The numbers that follow are not calculations or measurements: all are machine-learned estimates of what the specified method would give. Some random noise has been added.

For the TiB2/Si(111) heterointerface hosting a single F interstitial (remark: an idealized interface), estimated r2SCAN gives the dopant segregation energy as about -1.2 eV.
For the interface between Bi(0001) and corundum-type Al2O3(0001) containing H at 1.71 monolayer coverage (remark: not checked against measurements), estimated r2SCAN gives the work of adhesion (energy per area to part the interface into relaxed surfaces, leaving the impurity where the energy is lower) as about 0.0 J/m².
Using estimated r2SCAN, we find that the segregation energy (minimum dopant energy over interface sites minus its energy within the semiconductor) for substitutional Mg at the interface that Si(111) forms with Nb6C5 (remark: an idealized interface) is about -3.7 eV.
The estimated HSE06 number for the neutral-interstitial binding energy of a complex of one vacancy and two Be on adjoining lattice sites in germanium with Fe at an interstitial site attached is about 2.3 eV.
The estimated HSE06 data give the binding energy (cost of moving the two defects far apart, all species neutral) for the first-neighbour pair formed by an interstitial Ti atom and the Bi-on-P substitution in zinc-blende GaP as about 0.3 eV.
If estimated r2SCAN is used for Ru at an interstitial site placed at the PdGe-on-Ge(001) interface (remark: an idealized interface), the resulting segregation energy (negative when the best interface site is more stable than a site inside the semiconductor) is about -2.2 eV.
If estimated HSE06 is used for a defect pair in Si (Fd-3m) with substitutional Ga next to Sr on a host lattice site, the resulting binding energy (separated minus paired, all defects neutral) is about 1.2 eV.
The entry for Si containing a single Ta interstitial attached to a dopant-vacancy complex of composition Zn2V records the estimated HSE06 interstitial detachment energy (cost of moving the added interstitial far from the cluster, all species neutral) as 2.49 eV.
Here the binding energy (cost of moving the two defects far apart, all species neutral) for a defect pair in Ge (Fd-3m) with Sr substituting for Ge next to the Ga-on-Ge substitution is given by estimated HSE06 as 0.91 eV.
For Ag(111) on orthorhombic perovskite-type LaGaO3(010) with Mg at an areal density of 14.4 nm^-2 trapped beneath the film (remark: not checked against measurements), estimated r2SCAN gives the work of adhesion (energy per area to part the interface into relaxed surfaces, leaving the impurity where the energy is lower) as 1.6 J/m².
For one Li atom in an interstitial position where CaGe (CrB type) meets Ge(001) (remark: an idealized interface), we find the estimated r2SCAN best-site segregation energy (interface minus semiconductor interior) to be -0.57 eV.
